To the reader: each result here is what a machine-learned model estimates the named functional would give, not a calculation or measurement. Some random noise has been added.

Here the neutral-pair binding energy for one Hf atom in an interstitial position paired with an extra Na atom between lattice sites at nearest-neighbour distance in litharge-type SnO is given by ML-predicted HSE06 as 0.84 eV.
Note on the Rh(111)/Sr-ended orthorhombic perovskite-type SrHfO3(101) interface after the addition of a sheet density of 9.0e14 B atoms per cm² (remark: not checked against measurements): relaxed separation energy per unit area with ML-predicted r2SCAN is 2.35 J/m2.
The defect-pair binding energy for a pair of adjacent defects in monolayer WSe2 comprising the Pd adatom and a single Co adatom (remark: all defects neutral), according to ML-predicted HSE06, is 2.0 eV.
With the ML-predicted r2SCAN functional, the work of adhesion (energy per area to part the interface into relaxed surfaces, leaving the impurity where the energy is lower) for Ca(001) bonded to ReB2(11-20) (rhenium diboride structure) with 4.5 atoms of F per square nanometre in between (remark: not checked against measurements) works out to 2.5 J/m².
Within ML-predicted HSE06, the pair stabilization energy (energy saved by combining two neutral defects into a neutral complex) for a defect pair in α-Al2O3 with F occupying one O site next to the Au_i defect comes to 3.3 eV.
ML-predicted r2SCAN | the CuAu(101)/α-MoB-type MoB(112) interface after the addition of F at an areal density of 13.0 nm^-2 (remark: not checked against measurements) | relaxed work of separation (cost per unit area of detaching the film, with the impurity on the more favourable face) | 0.39 J/m²
The entry for the Se-on-Si substitution at the interface of TaB (relaxed from COD 2310099) on Si(110) (remark: an idealized interface) records the ML-predicted r2SCAN segregation energy (dopant energy at the best interface site minus that inside the semiconductor) as -1.8 eV.
The work of adhesion (energy per area to part the interface into relaxed surfaces, leaving the impurity where the energy is lower) for the Ca(001)/B-ended aluminium diboride-type ZrB2(0001) junction incorporating 11.5 Cl atoms per square nanometre (remark: not checked against measurements), according to ML-predicted r2SCAN, is 1.96 J/m2.
